{"compound": "tetragonal lanthanum copper oxysulfide (001)/monoclinic Lu₂WO₆(101)", "method": "ML-r2SCAN+rVV10 with HSE06 band edges", "valence offset (film less substrate) [eV]": 3.38}
{"compound": "tetragonal barium orthoplumbate (001)/orthorhombic dicalcium stannide (100)", "method": "ML-r2SCAN+rVV10 with HSE06 band edges", "valence offset (film less substrate) [eV]": -2.94}
{"compound": "tetragonal Bi₂OS₂(001)/monoclinic Cu₂SiSe₃(010)", "method": "ML-r2SCAN+rVV10 with HSE06 band edges", "valence offset (film less substrate) [eV]": -0.69}
{"compound": "tetragonal MgAs₄(100)/rhombohedral strontium cyanamide (01-12)", "method": "ML-r2SCAN+rVV10 with HSE06 band edges", "valence offset (film less substrate) [eV]": 1.45}
{"compound": "rhombohedral SmSI(0001)/rhombohedral bismuth selenide (0001)", "method": "ML-r2SCAN+rVV10 with HSE06 band edges", "remark": "4f levels left out", "valence offset (film less substrate) [eV]": -0.85}
{"compound": "hexagonal perovskite Ba₅Ta₄O₁₅(0001)/rhombohedral bismuth telluride (0001)", "method": "ML-r2SCAN+rVV10 with HSE06 band edges", "valence offset (film less substrate) [eV]": -0.91}
{"compound": "rock-salt lithium fluoride (100)/tetragonal CdZnTe₂(100) [zincblende (110)]", "method": "ML-r2SCAN+rVV10 with HSE06 band edges", "valence offset (film less substrate) [eV]": -4.46}
{"compound": "trirutile magnesium antimonate (100)/cubic praseodymium nitride (100)", "method": "ML-r2SCAN+rVV10 with HSE06 band edges", "remark": "4f levels left out", "valence offset (film less substrate) [eV]": -3.18}
{"compound": "orthorhombic Cs₂Se₃(010)/rhombohedral Ba₂PCl(0001)", "method": "ML-r2SCAN+rVV10 with HSE06 band edges", "valence offset (film less substrate) [eV]": -0.67}
{"compound": "tetragonal thallium tetrafluoroaluminate (001)/half-Heusler yttrium platinum antimonide (110)", "method": "ML-r2SCAN+rVV10 with HSE06 band edges", "valence offset (film less substrate) [eV]": -4.25}
{"compound": "β-ZrMo₂O₈(20-1)/trigonal Ge₂As₂Te₅(0001)", "method": "ML-r2SCAN+rVV10 with HSE06 band edges", "valence offset (film less substrate) [eV]": -3.98}
{"compound": "chalcopyrite-type CuPN₂(110)/cubic lead sulfide (100)", "method": "ML-r2SCAN+rVV10 with HSE06 band edges", "valence offset (film less substrate) [eV]": -0.76}